Neural-network predictions for real and hypothetical materials.

## Cu2CdSiS4 (Pmn21), F on S's site, in the growth that favours it most
ML-r2SCAN with HSE06 band edges results
remark: further charges may be stable
defect formation energy at the valence band maximum (q = +1): 0.33 eV

## Rb2LiScBr6 (Fm-3m)
ML-r2SCAN+rVV10 results
Young modulus: 33.5 GPa

## C31H34Sc3S6P3 (P1)
ML-r2SCAN+rVV10 shifted to the HSE06 gap results
theoretical maximum power conversion efficiency of a 0.5 μm thick solar cell from direct absorption: 0.4 %

## LaTaTe2 (P2/m)
ML-r2SCAN+rVV10 results
estimated E$_{g}$^SOC: 0.00 eV

## La$_{3}$GdZr$_{3}$SnF$_{28}$ (P-1, triclinic)
ML-r²SCAN results
Debye temperature (Θ$_{D}$): 315 K

## C$_{12}$H$_{12}$Cl$_{2}$N$_{2}$Zn (P-1, triclinic)
ML-r2SCAN+rVV10 shifted to the HSE06 gap results
long-wavelength limit of the optical refractive index n$_{∞}$: 1.81

## Cs$_{2}$Rb$_{3}$Li$_{6}$Ag$_{9}$Se$_{10}$ (C2/m, monoclinic), (010) surface
ML-r2SCAN+rVV10 results
isotropic surface stress f (tensile positive): 0.02 N/m

## SrGaMgZn (F-43m, cubic)
ML-r²SCAN results
colour parameter L*: 87.6